Surrogate-model predictions

Q: What does ML-estimated r2SCAN+rVV10 give for an Al(100)/ZrTe5(010) stack?
A: The work of interfacial separation is 0.41 J/m².

Q: What does ML-estimated r2SCAN+rVV10 give for Fd-3m Ca2Ta2O7(110) on P-43m Cu3VS4(110)?
A: The work of interfacial separation is 0.7 J/m².

Q: What does ML-estimated r2SCAN+rVV10 give for a ThIr5(10-10)/Sn(100) stack?
A: The work of interfacial separation is 3.04 J/m².

Task: estimate the ML-estimated r2SCAN+rVV10 result for an Y(0001) coating on molybdenum disilicide-structured MoSi2(001) (remark: this method has passed no lab check, and failed one on pairs that react).
Answer: work of separation (WoS) 3.8 J/m²

Task: estimate the ML-estimated r2SCAN+rVV10 result for Pnma CaZrO3(001) on P4/nmm BiOI(001).
Answer: work of interfacial separation 0.37 J/m²

Task: estimate the ML-estimated r2SCAN+rVV10 result for a ZrGe2(021)/CsAu(110) stack (remark: this method failed a lab check: work of separation).
Answer: work of interfacial separation 0.92 J/m²

Q: What does ML-estimated r2SCAN+rVV10 give for a Cu2CdSiTe4(001)/Cu2ZnSiTe4(001) stack?
A: The work of interfacial separation is 0.63 J/m².

Task: estimate the ML-estimated r2SCAN+rVV10 result for a Re(10-10)/La2O2S(0001) stack (remark: this method failed a lab check: work of separation).
Answer: work of interfacial separation 1.37 J/m²

Q: What does ML-estimated r2SCAN+rVV10 give for a MoGe2(100)/Nb(110) stack?
A: The work of interfacial separation is 3.93 J/m².

Q: What does ML-estimated r2SCAN+rVV10 give for Pm-3m Ba3SnO(100) on Fd-3m YNi2(100)?
A: The work of interfacial separation is 1.88 J/m².

Q: What does ML-estimated r2SCAN+rVV10 give for a LuIr2(111)/PdSb2(111) stack?
A: The work of interfacial separation is 2.92 J/m².

Q: What does ML-estimated r2SCAN+rVV10 give for a RbSmS2(10-14)/ZnSnSb2(110) stack?
A: The work of interfacial separation is 0.47 J/m².